crystal; symmetry; functional; predicted band gap [eV]
ScFe15Pt40; Pca21; ML-DFT (r2SCAN); 0.00